Estimates for ideal, clean interfaces

Crystal  Theory  Remark  W_sep [J m-2]
Fdd2 Y3Ge5(011) on R-3c Al2O3(11-23)  ML-estimated r²SCAN+rVV10  this method failed a lab check: work of separation  1.6
Im-3m W(110) on I-4 Ti3Ge(110)  ML-estimated r²SCAN+rVV10  -  4.4